Estimated by a model fitted to DFT

With ML-estimated HSE06, we obtain for Sc on the Hf site paired with a Cu_i interstitial in polar orthorhombic HfO2 a binding energy (positive if they attract) (Sc_Hf(-1) + Cu_i(+1) → Sc_Hf–Cu_i(0)) of 0.46 eV.
Calculations on one W atom in place of a host Si atom directly beside a single Si atom replacing C in 4H-SiC with surrogate HSE06 yield a binding energy of the complex formed via Si_C(0) + W_Si(-1) → Si_C–W_Si(-1) of 0.82 eV.